Machine-learning estimates, not calculations

compound	functional	remark	work of interfacial separation [J/m²]
SrRuO3 (010) [Pnma]/SiS2 (010) [Ibam]	estimated r2SCAN+rVV10	this method failed a lab check: work of separation	0.83
Nb3Te (100) [Pm-3n]/Zr (10-10) [P6_3/mmc]	estimated r2SCAN+rVV10	-	4.15
YSi (111) [Cmcm]/CdUO4 (010) [Cmmm]	estimated r2SCAN+rVV10	this method failed a lab check: work of separation	1.86
Pb3O4 (110) [Pbam]/YVO4 (100) [I4_1/amd]	estimated r2SCAN+rVV10	-	0.62
Pd16S7 (110) [I-43m]/AlSb (110) [F-43m]	estimated r2SCAN+rVV10	this method failed a lab check: work of separation	2.3
PtIn2 (111) [Fm-3m]/Na3Sb (0001) [P6_3/mmc]	estimated r2SCAN+rVV10	this method failed a lab check: work of separation	0.81
YGe3 (010) [Cmcm]/Co2FeAl (110) [Fm-3m]	estimated r2SCAN+rVV10	-	3.62
AgScO2 (01-12) [R-3m]/MgCN2 (01-12) [R-3m]	estimated r2SCAN+rVV10	-	0.95
Pd3Te2 (010) [Cmcm]/ZnS (110) [F-43m]	estimated r2SCAN+rVV10	this method failed a lab check: work of separation	0.66
V2O5 (001) [P2_1/m]/Ag2GeS3 (100) [Cmc2_1]	estimated r2SCAN+rVV10	-	0.22
CoB (001) [Pnma]/YCu5 (10-10) [P6/mmm]	estimated r2SCAN+rVV10	-	3.85
TiAl3 (001) [I4/mmm]/YGa2 (10-11) [P6/mmm]	estimated r2SCAN+rVV10	-	2.61
InSe (0001) [P6_3/mmc]/Cu2ZnSiS4 (010) [Pmn2_1]	estimated r2SCAN+rVV10	-	0.26
Fm-3m NaI(100) on P42/m PdS(101)	estimated r2SCAN+rVV10	-	0.5
Fm-3m TiC(100) on I-42d AgGaSe2(101)	estimated r2SCAN+rVV10	this method failed a lab check: work of separation	0.92
Tm (10-10) [P6_3/mmc]/Ba2ZrS4 (001) [I4/mmm]	estimated r2SCAN+rVV10	this method failed a lab check: work of separation	1.32
I-42d CuAlS2(101) on P21/m V2O5(001)	estimated r2SCAN+rVV10	-	0.47
Ti3O (0001) [P-31c]/Ca3VN3 (010) [Cmcm]	estimated r2SCAN+rVV10	this method failed a lab check: work of separation	1.92
Ni2In3 (10-10) [P-3m1]/Al (111) [Fm-3m]	estimated r2SCAN+rVV10	-	2.42
GeS (100) [Pnma]/RbLuO2 (0001) [R-3m]	estimated r2SCAN+rVV10	-	0.3
MoSi2 (110) [I4/mmm]/ZrSe2 (0001) [P-3m1]	estimated r2SCAN+rVV10	this method failed a lab check: work of separation	0.83
P21212 Pd7Se4(010) on Im-3m K(100)	estimated r2SCAN+rVV10	-	1.42
LaNbO4 (110) [C2/c]/MoO3 (100) [Pnma]	estimated r2SCAN+rVV10	-	0.36
CuAl (001) [C2/m]/AuSn4 (001) [Ccce]	estimated r2SCAN+rVV10	-	1.86